Machine-learning estimates, not calculations

Task: estimate the surrogate HSE06 hybrid DFT result for the complex formed by a niobium-for-molybdenum substitution and a lutetium-for-molybdenum substitution in molybdenite (MoS2) [P63/mmc].
Answer: binding energy of the complex for Lu_{Mo}^-1 + Nb_{Mo}^-1 + h⁺ → (Lu_{Mo}-Nb_{Mo})^-1 (> 0 is attractive) -0.14 eV

Q: What does surrogate HSE06 hybrid DFT give for C on Si's site next to Pt on Si's site in 4H-SiC [P63mc] (remark: shallow levels aren't counted)?
A: The E(−1/−2) - E_VBM is 2.66 eV.

Q: What does ML-predicted HSE06 hybrid DFT give for the complex formed by manganese at an interstitial site and lithium at an interstitial site in θ-Al2O3?
A: The binding energy of the complex for n-type limit, E_F = E_c (> 0 is attractive) is 0.77 eV.

Task: estimate the ML-predicted HSE06 hybrid DFT result for the complex formed by a titanium-for-hafnium substitution and a beryllium-for-hafnium substitution in HfO2 [Pca21] (remark: shallow levels aren't counted).
Answer: E_CBM - E(−2/−3) 1.92 eV